Surrogate-model predictions

{"compound": "rhombohedral molybdenum disulfide (0001) deposited on lanthanum tantalate (100)", "method": "ML-predicted r²SCAN+rVV10", "separation work [J m⁻²]": 0.47}